Surrogate-model predictions

Within ML-estimated r2SCAN, Zr on C moving with a neighbouring V_C with charge -2 in SiC (P63mc) (4H) is found to have a rate-limiting migration barrier of 4.34 eV.
Within ML-estimated HSE06, the nearest-neighbour pair of the Mn interstitial and substitutional Ti on the Si site in β-Si3N4 (P63/m) is found to have a pair binding energy at total charge +1 of 0.72 eV.